# A fitted model's guesses for real and hypothetical materials

crystal  symmetry  case  method  remark  result
Si/Ge1−xSnx (x = 0.0625) interface on Si0.6875Ge0.3125(001)  -  -  ML-HSE06 + spin-orbit coupling  this method failed a lab check  valence-band offset (Si minus Ge0.9375Sn0.0625) -1.0 eV
Ba2BeSi2O7  P-421m  (100) surface, from the bulk band edges  ML-HSE  -  valence band maximum below the vacuum level 6.9 eV
NaTPB  I-42m  -  ML-HSE  -  high-frequency dielectric constant ε_∞ 2.7
Al7Fe8Li  P4/mmm  -  ML-r²SCAN  -  predicted band gap 0.0 eV
ReBa2NaO6  P-3m1  -  ML-HSE  -  predicted band gap 3.4 eV
R-3m KYS2(0001)/I4_1/amd ZrSiO4(100) heterojunction  -  -  ML-r2SCAN+rVV10 with HSE06 band edges  -  valence-band offset (KYS2 minus ZrSiO4) 5.5 eV
bilayer CaCl2 (group 164)  -  -  ML-r2SCAN+rVV10  this method failed a lab check  separation work 0.19 J m⁻²
AgNb gate on HfO2, interfacial oxygen 2 nm⁻²  -  -  ML-r²SCAN  a learned potential made the glass  unrelaxed W_ad 2.0 J m⁻²
BaGa(BO3)F2  P63/m  N on O's site  ML-HSE  further charges may be stable  (+1/0) charge transition level above the VBM 1.4 eV
BiMg6SbO10  Pnnm  -  ML-r2SCAN, quasi-harmonic to first order  -  direction-averaged linear expansion coefficient α_L(300 K) computed with the r2SCAN functional 10 ×10⁻⁶ K⁻¹
ZrPtIn  P-62m  (11-20) surface  ML-r²SCAN  -  E_vac − E_F 4.1 eV
In0.875Ga0.125As/Hg0.0625Cd0.9375S on ZnTe(001)  -  -  ML-HSE06 + spin-orbit coupling  this method failed a lab check  conduction-band offset (Hg0.0625Cd0.9375S minus In0.875Ga0.125As) 0.3 eV
BaCaTeMoPd  Pmmm  -  ML-r²SCAN  -  plasma energy ħω_p 2.7 eV
trinickel tetrasulfide  C2/m  -  ML-r²SCAN  -  ρ(300 K) 39 μΩ·cm
amorphous Al92Sn5B3 oxynitride with 39% N  -  -  ML-r2SCAN+rVV10  a learned potential made the glass  Young's modulus E 187 GPa
Co2B on Si(001), with segregated Ir  -  -  ML-r2SCAN with HSE06 band edges  this method failed a lab check  n-SBH 0.7 eV